Machine-learning estimates, not calculations

Crystal, Functional, Remark, Ideal work of separation [J m-2]
Pm-3m PrMg(100) on P21/c Ca3WO6(010), estimated r2SCAN+rVV10, this method failed a lab check: work of separation, 1.96
P-4m2 InGaAs2(100) [zincblende (110)] on I-42d CuGaS2(101), estimated r2SCAN+rVV10, -, 0.77
Pm-3m NbIr3(111) on P21/c MoO2(10-1), estimated r2SCAN+rVV10, -, 2.68
Fd-3m YNi2(100) on I4/mmm Ba4As2O(001), estimated r2SCAN+rVV10, this method failed a lab check: work of separation, 1.86